Compound	Space group	Method	r2SCAN high-frequency relative permittivity
BO	P6₃/mmc	ML-r2SCAN	3.28